PbTiO3 in I4/m, Bi on Pb's site, in the growth that favours it most by ML-r²SCAN with HSE06 band edges (remark: further charges may be stable) -> energy of defect formation with the Fermi level at the gap centre -0.48 eV
Si$_{0.48}$Ta$_{0.39}$Al$_{0.13}$O$_{2.13}$ glass by an ML model of a learned potential -> ρ 4.10 g/cm^3